All results below come from a machine-learned surrogate that estimates what the named method would give; none is a calculation or measurement. Some random noise has been added.

The ML-estimated r²SCAN+rVV10 result for the relaxed work of separation (cost per unit area of detaching the film, with the impurity on the more favourable face) of Ni(001)/SrO-ended cubic perovskite-type SrTiO3(001) with N at a coverage of 1/4 ML between film and substrate (remark: this method failed a lab check: a work of adhesion's change between two substrates) is 1.02 J m⁻².
Going by ML-estimated DFT (r2SCAN), the interfacial work of separation for the K(110)/rhombohedral perovskite-type LaAlO3(11-20) stack with Cl at 1.67 monolayer coverage between the layers (remark: not checked against measurements) should be 0.4 J m⁻².
Entry for the W(110)-on-rock salt-type TiC(110) interface carrying 3.8 S atoms per square nanometre (remark: not checked against measurements): ML-estimated DFT (r2SCAN) interfacial work of separation (both surfaces relaxed, impurity retained by the one that binds it more strongly) = 2.5 J m⁻².
Evaluating the relaxed adhesion energy (work per area to split the interface, minimized over which surface keeps the impurity) for the interface between Bi(0001) and C49-type HfSi2(111) containing B at a coverage of 2.00 ML (remark: this method has passed no lab check, and failed one on pairs that react) with ML-estimated r²SCAN+rVV10 gives 0.8 J m⁻².
Our ML-estimated DFT (r2SCAN) estimate of the separation energy per unit area (after relaxation, impurity kept on the side that minimizes the energy) for Bi(0001) in contact with orthorhombic perovskite-type LaScO3(010) across an interface containing B at a coverage of 0.71 ML (remark: not checked against measurements) is about 0.9 J m⁻².
Note that the ML-estimated DFT (r2SCAN) relaxed work of adhesion for the interface between Sn(100) and V-ended 211 MAX-type V2AlC(0001) containing N at 0.67 monolayer coverage (remark: not checked against measurements) is 0.9 J m⁻².
If you need the relaxed work of separation (impurity left on the energetically preferred surface) for the Pd(001)-on-ZrO2(-111) (baddeleyite type) interface carrying C at a dose of 1.0e15 cm^-2 (remark: this method failed a lab check: a work of adhesion's change between two substrates), ML-estimated r²SCAN+rVV10 gives 0.87 J m⁻².
For a system consisting of Ru(0001) deposited over 1.3e15 atoms/cm² of B on Si-ended X1 oxyorthosilicate-type La2SiO5(010) (remark: not checked against measurements), the ML-estimated DFT (r2SCAN) work of separation is 0.72 J m⁻².
Turning to an interface holding 0.55 ML of Ti between Ag(001) and TaN(10-10) (tungsten carbide type) (remark: this method has passed no lab check, and failed one on pairs that react), the ML-estimated r²SCAN+rVV10 impurity-modified work of separation amounts to 2.8 J m⁻².
In the ML-estimated r²SCAN+rVV10 description of CuZn(110) in contact with fluorite-type CoSi2(111) across an interface containing 2.0 atoms/nm² of O (remark: this method has passed no lab check, and failed one on pairs that react), the film-substrate work of separation (including relaxation, with the impurity remaining on the surface where it is more stable) is 2.3 J m⁻².
Turning to the interface between Ni(111) and ZrO2(001) (baddeleyite type) containing F at an areal density of 13.7 nm^-2 (remark: this method failed a lab check: a work of adhesion's change between two substrates), the ML-estimated r²SCAN+rVV10 work of separation after relaxation amounts to about 1.81 J m⁻².
Note that the ML-estimated DFT (r2SCAN) relaxed work of adhesion for the Bi(0001)-on-Ti-ended 211 MAX-type Ti2AlN(0001) interface carrying an amount of Ti equivalent to 0.43 ML (remark: not checked against measurements) is 2.8 J m⁻².
This section concerns an overlayer of Au(001) on rutile-type ZnF2(110) with B at an areal density of 10.7 nm^-2 at the buried interface (remark: not checked against measurements), whose work of separation after relaxation in ML-estimated DFT (r2SCAN) is 0.46 J m⁻².
